Estimated by a model fitted to DFT

VTc(111) deposited on ScAl$_3$N$_4$(010) [wurtzite (11-20)] / ML-predicted r2SCAN+rVV10 (remark: this method failed a lab check: work of separation) / work of separation (WoS): 2.93 J/m2
hexagonal NbN(10$\bar{1}$2) deposited on Au(100) / ML-predicted r2SCAN+rVV10 / work of separation (WoS): 3.83 J/m2
P63/mmc PtSn(10-10) on Fm-3m Pd(111) / ML-predicted r2SCAN+rVV10 / work of separation (WoS): 2.85 J/m2
I41md NbP(001) on P213 RhSi(100) / ML-predicted r2SCAN+rVV10 / work of separation (WoS): 4.4 J/m2
hexagonal MoTe$_2$(0001) deposited on RbHoS$_2$(0001) / ML-predicted r2SCAN+rVV10 / work of separation (WoS): 0.21 J/m2
BaTiSi$_3$O$_9$(0001) deposited on MgPSe$_3$(0001) / ML-predicted r2SCAN+rVV10 / work of separation (WoS): 0.34 J/m2
SrNbO$_3$(101) deposited on RuO$_2$(100) / ML-predicted r2SCAN+rVV10 / work of separation (WoS): 3.25 J/m2
Ti-terminated Ti$_2$SnC(0001) (211 MAX type) with a Sr(111) overlayer / ML-predicted r2SCAN+rVV10 (remark: this method has passed no lab check, and failed one on pairs that react) / interfacial cleavage energy: 1.76 J/m2